Estimated by a model fitted to DFT

Calculations on P63/mmc C(0001) on Pm-3m HoMg(110) with ML-r2SCAN+rVV10 yield a W_sep of 1.04 J/m^2.
Calculations on a film of CoPt(101) on ZnSe(111)B with ML-r2SCAN+rVV10 (remark: this method failed a lab check: work of separation) yield a W_sep of 1.31 J/m^2.
With ML-r2SCAN+rVV10, we obtain for a film of WN(10-10) on CeO2(110) (remark: this method failed a lab check: work of separation) a W_sep of 0.71 J/m^2.
With ML-r2SCAN+rVV10, we obtain for a film of PtTe(0001) on CoSi(111) a W_sep of 1.79 J/m^2.
With ML-r2SCAN+rVV10, we obtain for a film of Tc(0001) on Ti2O(01-11) a W_sep of 4.11 J/m^2.
Calculations on a film of LiPd(10-11) on ScAlCO(01-12) with ML-r2SCAN+rVV10 (remark: this method failed a lab check: work of separation) yield a W_sep of 1.55 J/m^2.
With ML-r2SCAN+rVV10, we obtain for a film of V3Si(110) on KAs(001) (remark: this method failed a lab check: work of separation) a W_sep of 2.06 J/m^2.
With ML-r2SCAN+rVV10, we obtain for a film of V3B4(001) on SnTe(100) (remark: this method failed a lab check: work of separation) a W_sep of 2.45 J/m^2.